## FrCs₂LaSc₂P₆S₂₁ [#12]
ML-r2SCAN+rVV10 results
m*_DOS (electrons): 5.3 m_e

## MgV₂(BO₃)₂ [#58]
ML-r2SCAN+U+rVV10 results
m*_DOS (electrons): 0.66 m_e

## LaNiVO5 [P21/c]
ML-r2SCAN results
m*_DOS (electrons): 8.5 m_e

## K₄Ge(B₂S₆)₂ [#15]
ML-r2SCAN+rVV10 results
m*_DOS (electrons): 4.4 m_e

## C₁₄H₁₂ClCoSi₁₁ [#4]
ML-r2SCAN+rVV10 results
m*_DOS (electrons): 5.2 m_e

## HgMg₂I₆ [#12]
ML-r2SCAN+U+rVV10 results
m*_DOS (electrons): 0.76 m_e

## Mg₂LaNbN₄ [#31]
ML-r2SCAN results
m*_DOS (electrons): 1.35 m_e

## Fe₄PdO₈ [#12]
ML-r2SCAN+U results
m*_DOS (electrons): 3.9 m_e

## FrNiAlF₆ [#74]
ML-r2SCAN+U results
m*_DOS (electrons): 9.6 m_e

## Ag₃Ru(NH₃)₂(CN)₆ [#15]
ML-r2SCAN+rVV10 results
m*_DOS (electrons): 6.8 m_e

## Cs4NpTiTe8Au4 [P21]
ML-r2SCAN+rVV10 results
m*_DOS (electrons): 5.6 m_e

## Ca₆LaAgSn₆S₂₀ [#15]
ML-r2SCAN results
m*_DOS (electrons): 0.55 m_e

## Fe₂CdTe₄ [#82]
ML-r2SCAN+rVV10 results
m*_DOS (electrons): 2.35 m_e

## Ti₂Nb₂O₉ [#2]
ML-r2SCAN results
m*_DOS (electrons): 3.1 m_e

## K₂PuNpN₄ [#10]
ML-r2SCAN results
m*_DOS (electrons): 4.6 m_e

## TlBiI4 [P2/m]
ML-r2SCAN+rVV10 results
m*_DOS (electrons): 0.61 m_e

## C9H14N4O [Pnnm]
ML-r2SCAN+rVV10 results
m*_DOS (electrons): 5.7 m_e

## Ca₂(SiSb₂)F₂ [#164]
ML-r2SCAN results
m*_DOS (electrons): 0.86 m_e

## Tl₂BiPuS₄ [#10]
ML-r2SCAN+rVV10 results
m*_DOS (electrons): 0.51 m_e

## C₁₃H₁₈BrNGe [#2]
ML-r2SCAN+rVV10 results
m*_DOS (electrons): 5.7 m_e

## Cd2(SO4)(OH)2 [P-42m]
ML-r2SCAN results
m*_DOS (electrons): 0.41 m_e

## Nd₂Ti₂O₅S₂ [#139]
ML-r2SCAN results
m*_DOS (electrons): 2.06 m_e

## Ga2AsTe4 [P4/nnc]
ML-r2SCAN+rVV10 results
m*_DOS (electrons): 0.66 m_e

## HfCuAg₂F₈ [#62]
ML-r2SCAN+U results
m*_DOS (electrons): 14.5 m_e

## AgAl(SO₄)₂ [#136]
ML-r2SCAN results
m*_DOS (electrons): 0.56 m_e

## AgTh₂TeO₈ [#12]
ML-r2SCAN results
m*_DOS (electrons): 5.1 m_e

## CuMnMoO₆ [#15]
ML-r2SCAN+U results
m*_DOS (electrons): 3.5 m_e

## Ga₄ZnAlO₆ [#5]
ML-r2SCAN+U results
m*_DOS (electrons): 0.61 m_e

## RaPtSO₆ [#149]
ML-r2SCAN results
m*_DOS (electrons): 4.4 m_e

## CuAuS4 [P31m]
ML-r2SCAN results
m*_DOS (electrons): 0.96 m_e

## Ag2CrAsS4 [P1]
ML-r2SCAN results
m*_DOS (electrons): 2.9 m_e

## Te₇H₁₅Mg₁₀CoS₂ [#2]
ML-r2SCAN+rVV10 results
m*_DOS (electrons): 5.9 m_e